1. Ga7Ag7Te8W3S12 (space group Cc): ML-r2SCAN+rVV10 compression modulus 42.0 GPa
2. cubic SrMg(110) deposited on orthorhombic YCuS2(100): ML-r2SCAN+rVV10 with HSE06 band edges (remark: this method failed a lab check) electron Schottky barrier 0.38 eV
3. ordered Al0.5Sc0.5N (space group P6_3/mmc), Mg-for-Sc substitution, in the growth regime where the defect forms most readily: ML-r2SCAN with HSE06 band edges (remark: further charges may be stable) ΔHf (EF = E_VBM + Eg/2) -0.01 eV
4. film of Ir(111) on KCl(110): ML-r2SCAN+rVV10 with HSE06 band edges electron Schottky barrier 3.27 eV